Predictions of a model fitted to DFT (not calculations).

At the ML-r²SCAN level, Al$_{5}$PtZr (P4/mmm) shows a plasma energy ħω_p of 5.13 eV. According to ML-r2SCAN+rVV10, Al$_{3}$Se$_{4}$ (R-3m) has a plasma energy ħω_p of 3.35 eV. According to ML-r²SCAN, ordered Cu$_{3}$Sn$_{0.5}$Ge$_{0.5}$ (P-6m2) has a plasma energy ħω_p of 6.89 eV. According to ML-r²SCAN, C$_{7}$Sc$_{4}$Ta$_{3}$ (R-3m) has a plasma energy ħω_p of 3.83 eV. According to ML-r²SCAN, AgCu$_{4}$Pd$_{4}$ (P-1) has a plasma energy ħω_p of 5.49 eV. According to ML-r²SCAN, Ca2Al2Ge2P (C2/m) has a plasma energy ħω_p of 3.15 eV. According to ML-r²SCAN, LaY2Ni9 (R-3m) has a plasma energy ħω_p of 2.64 eV. According to ML-r²SCAN, Ge$_{3}$Ru$_{2}$Sc (P2$_{1}$/m) has a plasma energy ħω_p of 2.71 eV.